Machine-learning estimates, not calculations

With ML-estimated DFT-HSE06, we obtain for Re substituting for Si complexed with a missing Si atom in beta-Si3N4 an association energy (> 0 is attractive) for (Re_Si-v_Si)^{+} formed from Re_Si^{+} + v_Si^{0} of 1.88 eV. Calculations on migration of the S interstitial in zircon-type HfSiO4 [I41/amd] (net charge 0) with ML-estimated DFT-HSE06 yield a migration barrier of 0.46 eV. Calculations on C substituting for N complexed with Na substituting for B in h-BN [P63/mmc] with estimated DFT-HSE06 yield an association energy (> 0 is attractive) for (C_N-Na_B)^{-} formed from C_N^{0} + Na_B^{-} of 1.47 eV. Calculations on Cu substituting for Ga complexed with Si substituting for Ga in monoclinic Ga2O3 with ML-estimated DFT-HSE06 yield an association energy (> 0 is attractive) for (Cu_Ga-Si_Ga)^{+} formed from Cu_Ga^{0} + Si_Ga^{+} of 0.26 eV. Calculations on As substituting for O complexed with Cl substituting for O in anatase TiO2 [I41/amd] with surrogate DFT-HSE06 yield an association energy (> 0 is attractive) for (As_O-Cl_O)^{8+} formed from As_O^{7+} + Cl_O^{+} of -0.31 eV. Calculations on La substituting for Ga complexed with P substituting for N in hexagonal GaN with ML-DFT-HSE06 yield an association energy (> 0 is attractive) for neutral pair from neutral constituents of -0.38 eV. Calculations on F substituting for O complexed with In substituting for Zr in monoclinic ZrO2 with estimated DFT-HSE06 yield an association energy (> 0 is attractive) for Fermi level at the host's own trapped hole's level of -0.01 eV. With ML-DFT-HSE06, we obtain for Bi at a substitutional site complexed with a Cr interstitial in cubic diamond (C) (remark: shallow levels aren't counted) a (2+/+) charge transition level below the CBM of 3.99 eV.